Estimated by a model fitted to DFT

ML-predicted HSE06 predicts that an interstitial F atom and S on the O sublattice on neighbouring sites in bixbyite In2O3 (space group Ia-3) has a binding energy (positive if they attract) (S_O(+2) + F_i(-1) → S_O–F_i(+1)) of 1.32 eV.

ML-predicted HSE06 predicts that Ga on the Si sublattice as a nearest neighbour of the In-on-C substitution in 4H-SiC (space group P63mc) has a binding energy (positive if they attract) (between neutral defects) of 1.71 eV.